Surrogate-model predictions

We ran estimated DFT-r2SCAN on As migration by the vacancy mechanism in Ga2O3 (space group C2/m) (β-phase, on O's site, paired with a vacancy of O, charge -1) and found that its migration barrier is 3.76 eV.
When the complex formed by an interstitial Be atom and Te on the O site in alpha-Al2O3 (space group R-3c) is calculated with estimated DFT-HSE06 (remark: shallow levels aren't counted), the E_CBM - E(5+/4+) is 7.99 eV.
When the complex formed by an interstitial vanadium atom and a substitutional Mg impurity in diamond cubic Si is calculated with ML-DFT-HSE06, the association energy (neutral pair from neutral constituents, isolated defects minus complex) is 2.58 eV.
When the complex formed by Sn on the Si site and F on the O site in zircon-type ZrSiO4 is calculated with surrogate DFT-HSE06, the association energy (F_O^{+} + Sn_Si^{0} ⇌ (F_O–Sn_Si)^{+}, isolated defects minus complex) is 0.31 eV.